an ML model of a learned potential predicts that (SiO2)0.754(Al2O3)0.143(TiO2)0.103 glass has a mass density (ρ) of 2.34 g cm⁻³. ML-r2SCAN with HSE06 band edges gives a niobium interstitial (Nb(i)) in LuNbO4 (I41/a) (remark: further charges may be stable) an acceptor level (0/-1) above E_v of 4.51 eV. ML-r2SCAN predicts that the CaLaAgSeS2(010) surface (Imm2) has an ionisation energy of 5.11 eV. ML-r2SCAN gives the Ca2MgAl3Si3P(001) surface (Pm) a surface energy γ of 0.84 J/m2.